Approximate values from a learned model:

crystal & space group & functional & bare plasma frequency ω_pl [eV] \\
\hline
HgRhAs & Cmcm & ML-r2SCAN & 4.12 \\